ML-r²SCAN predicts that the intermetallic LaGa$_{2}$ (10-13) surface [P6$_{3}$/mmc] has an E$_{vac}$ − E$_{F}$ of 3.17 eV.
ML-HSE gives the (010) surface of Ag2SO4 [Fddd] (from the bulk band edges) a valence band maximum below the vacuum level of 7.33 eV.
ML-r²SCAN gives intermetallic RuSn$_{2}$ [I4/mcm] a formation energy of -0.09 eV per atom.
ML-r2SCAN on a learned potential's paths gives migration of the lanthanum vacancy in lanthanum scandium molybdenum oxide (La$_{3}$Sc$_{3}$MoO$_{12}$) [P6$_{3}$cm] (ion charge: 3, path: the easiest) a diffusion barrier of 2.37 eV.
ML-r²SCAN predicts that an isolated S solute atom in body-centered tetragonal indium has a ΔH$_{sol}$ (elemental solute reference) of 0.11 eV.
ML-r2SCAN with HSE06 band edges predicts that carbon on the oxygen site (C$_{\mathrm{O}}$) in barium dititanate [Pnma] (remark: further charges may be stable) has a (+1/0) thermodynamic transition level above the valence band edge of 2.99 eV.
ML-r2SCAN+rVV10 gives the AgMg(110)–yttrium phosphate (100) interface (remark: this method failed a lab check) an ideal work of separation of 0.81 J/m².
an ML model of a learned potential predicts that non-crystalline Al$_{0.42}$Ta$_{0.29}$Mg$_{0.21}$Si$_{0.08}$O$_{1.73}$ has a mass density (ρ) of 4.74 g/cm3.
ML-HSE06 on a learned potential's paths gives Cu migration by the interstitial mechanism in CuRuO4 [P2/c] (charge: 2, path: the easiest) a diffusion barrier of 0.46 eV.
an ML model of a dielectric-dependent hybrid with spin–orbit coupling predicts that LaScO3/KTaO3 on Y0.5Bi0.5ScO3(001) (remark: this method failed a lab check) has a valence band step from KTaO$_{3}$ to LaScO$_{3}$ of 0.04 eV.
ML-r²SCAN predicts that Zr5Al2Te2 [Cmce] has a rigidity modulus of 48.5 GPa.
ML-GW (G0W0@r2SCAN) gives tungsten molybdenum gold sulfide (W$_{4}$Mo$_{5}$Au$_{6}$S$_{36}$) [P3] a predicted band gap of 1.80 eV.
ML-r2SCAN with HSE06's shift predicts that amorphous Al59Si30B11 oxynitride with 41% N (remark: a learned potential made the glass; this method failed a lab check) has a predicted optical band gap (Tauc) of 5.04 eV.
ML-r2SCAN+rVV10 predicts that 1L molybdenum disulfide contacted by AuIn$_{2}$(111) has a W$_{ad}$ (unrelaxed) of 0.47 J/m².
ML-r2SCAN+rVV10 with HSE06 band edges predicts that interstitial niobium (Nb$_{\mathrm{i}}$) in CsNb$_{2}$PS$_{10}$ [Pc] (in the growth that favours it most) (remark: further charges may be stable) has an E$_{form}$ (E$_{F}$ at midgap) of 3.02 eV.
ML-r2SCAN+rVV10 with HSE06 band edges predicts that the hafnium(0001)–aluminum nitride (10−10) interface has a Schottky barrier height for electrons of 2.50 eV.